formula & symmetry & functional & electron effective mass [m₀] \\
\hline
Sn4SeBr6 & No. 8 & ML-r2SCAN+rVV10 & 0.57 \\
Nb2O5 & No. 63 & ML-r2SCAN & 1.14 \\
EuAlF5 & No. 71 & ML-r2SCAN & 0.57 \\
NaLi2PbF7 & Cm & ML-r2SCAN+rVV10 & 1.09 \\
NaZn8Ag7F24 & No. 12 & ML-r2SCAN & 0.47 \\
Tl2HgNpI6 & No. 57 & ML-r2SCAN+rVV10 & 10.9 \\
AgHf2(PO4)3 & No. 167 & ML-r2SCAN & 0.66 \\
(O2)PbF5 & No. 2 & ML-r2SCAN+rVV10 & 12.6 \\
BaSc2MoO6 & No. 1 & ML-r2SCAN+U & 5.0 \\
Ca(OH)Br & No. 186 & ML-r2SCAN & 0.37 \\
Mg2GeS4 & I-42m & ML-r2SCAN & 0.96 \\
Cs2Rb3NaCl6 & No. 12 & ML-r2SCAN+rVV10 & 0.43 \\